1. La2Pt4Al3Bi (P-4m2, tetragonal): ML-r²SCAN highest plasma frequency ωp in any direction 4.84 eV
2. YCoPt5Sn (P4/mmm, tetragonal): ML-r²SCAN highest plasma frequency ωp in any direction 3.86 eV
3. ScW4O12 (P-42m, tetragonal): ML-r²SCAN+U highest plasma frequency ωp in any direction 3.93 eV
4. Nb2CrIr9 (P4/mmm, tetragonal): ML-r²SCAN highest plasma frequency ωp in any direction 5.28 eV
5. Hf6CrAs2 (P-62m): ML-r²SCAN highest plasma frequency ωp in any direction 3.32 eV
6. P3RuGa2 (Immm): ML-r²SCAN highest plasma frequency ωp in any direction 4.45 eV
7. Cr3MnRh12 (P4/mmm, tetragonal): ML-r²SCAN highest plasma frequency ωp in any direction 5.66 eV
8. Sr2CuMg (P21/m, monoclinic): ML-r²SCAN highest plasma frequency ωp in any direction 4.25 eV
9. Zr6Ti12Fe5Mo4 (I-4m2, tetragonal): ML-r²SCAN highest plasma frequency ωp in any direction 2.56 eV
10. LaScZn (P4/nmm, tetragonal): ML-r²SCAN highest plasma frequency ωp in any direction 3.08 eV
11. Hf4BaC2S (P-6m2): ML-r²SCAN highest plasma frequency ωp in any direction 3.86 eV
12. La8AlInNi2 (C2/c): ML-r²SCAN highest plasma frequency ωp in any direction 2.03 eV
13. SrZn4In6 (I-42m, tetragonal): ML-r²SCAN highest plasma frequency ωp in any direction 5.25 eV
14. Th2Mg3InPtRh (P4mm): ML-r²SCAN highest plasma frequency ωp in any direction 3.79 eV
15. Ca3AuPt2 (Cmmm): ML-r²SCAN highest plasma frequency ωp in any direction 5.37 eV
16. Pr4RuBi (Cmce, orthorhombic): ML-r²SCAN highest plasma frequency ωp in any direction 2.35 eV